# Estimates from a network trained on simulations for known or invented materials (not simulated directly)

Compound; Space group; Functional; Remark; ω_max(Γ) [cm⁻¹]
monoclinic double perovskite NbSmSr₂O₆; -; ML-r²SCAN; without LO-TO splitting; 775
Ca₄Li₃NaBr₁₂; P1̄; ML-r2SCAN+rVV10; without LO-TO splitting; 296
Ag₂CeSrBr₈; P2₁/c; ML-r2SCAN+rVV10; without LO-TO splitting; 202
ZrMnBa₂S₅; Cmc2₁; ML-r2SCAN+rVV10; without LO-TO splitting; 367
rock salt DySb; -; ML-r2SCAN+rVV10; without LO-TO splitting; 139
CsGaGeO4; P63; ML-r²SCAN; without LO-TO splitting; 908
K₂CS₃; P2/m; ML-r²SCAN; without LO-TO splitting; 989
TaRbO₃; R3c; ML-HSE; without LO-TO splitting; 897
Ca10Mg5S6O9; P-6m2; ML-r²SCAN; without LO-TO splitting; 620
MgMn3F8; C222; ML-r2SCAN+U; without LO-TO splitting; 489
Zn3CdTe4; P-43m; ML-r2SCAN+rVV10; without LO-TO splitting; 181
SrAu2(SO4)4; Fddd; ML-r²SCAN; without LO-TO splitting; 1319
NaY2F7; R-3m; ML-r²SCAN; without LO-TO splitting; 492
VNaP₂Se₆; C2; ML-r2SCAN+rVV10; without LO-TO splitting; 502
Zr₃Hf₃Te₂O₁₆; Cc; ML-r²SCAN; without LO-TO splitting; 824
olivine-type CoLiAsO₄; -; ML-r2SCAN+U; without LO-TO splitting; 888
Cr₇La₁₆Ca₂O₄₇; C2/c; ML-r²SCAN; without LO-TO splitting; 913
MgSi₃; P4₂/ncm; ML-r²SCAN; without LO-TO splitting; 428
BaLaCoRuO6; R3; ML-r2SCAN+U; without LO-TO splitting; 702
Ga₃Nb₄BeS₁₂; Pm; ML-r²SCAN; without LO-TO splitting; 520
Sr3NbC3; Cmcm; ML-r²SCAN; without LO-TO splitting; 951
Ti2N2S; C2/c; ML-r²SCAN; without LO-TO splitting; 695
VNb₇Se₁₄S₂; R3m; ML-r2SCAN+rVV10; without LO-TO splitting; 366
KRbV2O6; Cm; ML-r²SCAN; without LO-TO splitting; 987